CoNi3As8 (#148) | ML-DFT (PBEsol) | room-temperature resistivity: 28.7 μΩ cm